Estimated by a model fitted to DFT

With ML-predicted HSE06, we obtain for Ca_Al–Te_O in θ-Al2O3 (remark: shallow levels aren't counted) a transition level above valence band (+3/+2) of 1.26 eV.
With ML-HSE06, we obtain for Se on O's site next to Ti on Hf's site in monoclinic HfO2 (P21/c) (remark: shallow levels aren't counted) a transition level above valence band (0/-1) of 3.83 eV.
Calculations on a pair made of substitutional scandium on the silicon site and substitutional vanadium on the carbon site in 4H-SiC with estimated HSE06 (remark: shallow levels aren't counted) yield a transition level above valence band (+2/+1) of 0.33 eV.
With ML-predicted HSE06, we obtain for C_O–Fe_Ga in β-Ga2O3 (C2/m, monoclinic) (remark: shallow levels aren't counted) a transition level above valence band (+3/0) of 2.5 eV.
Calculations on Li_Y–Be_i in cubic Y2O3 with estimated HSE06 (remark: shallow levels aren't counted) yield a transition level above valence band (+1/0) of 0.68 eV.